# Values estimated by a neural network for known or invented materials (not first-principles results)

With ML-r2SCAN+rVV10, we obtain for a (112̄0) slab of CdCuTlSiS₄ [No. 144] an ionization energy of 5.16 eV.
With ML-r²SCAN, we obtain for the (001) surface of Sr3HgO4 [Pmmn] an ionization energy of 3.92 eV.
Calculations on a (011̄5) slab of MgBa₃₅O₃₆ [No. 156] with ML-r²SCAN yield an ionization energy of 2.88 eV.
Calculations on a (110) slab of SnLaSbO₆ [No. 102] with ML-r²SCAN yield an ionization energy of 6.58 eV.
With ML-r2SCAN+rVV10, we obtain for the (010) surface of K2SnSe3 [Pnn2] an ionization energy of 4.20 eV.
Calculations on a (100) slab of Al₄ScB₃₁N₃₆ [No. 198] with ML-r²SCAN yield an ionization energy of 5.46 eV.
With ML-r²SCAN, we obtain for a (001) slab of MgNaN [No. 142] an ionization energy of 2.18 eV.
With ML-r2SCAN+D4, we obtain for a (202̄5) slab of Bi₂GeTe₄ [No. 166] an ionization energy of 5.04 eV.
Calculations on a (0001) slab of IrSiSe₃ [No. 162] with ML-r2SCAN+rVV10 yield an ionization energy of 5.54 eV.
Calculations on the (010) surface of CuCdSi3As5 [C2221] with ML-r²SCAN yield an ionization energy of 5.02 eV.
Calculations on a (0001) slab of Ag₂Cs₄Te₃O₁₂ [No. 166] with ML-PBEsol yield an ionization energy of 3.94 eV.
With ML-r²SCAN, we obtain for a (010) slab of ordered In₀.₅Ga₁.₅S₃ [No. 2] an ionization energy of 6.52 eV.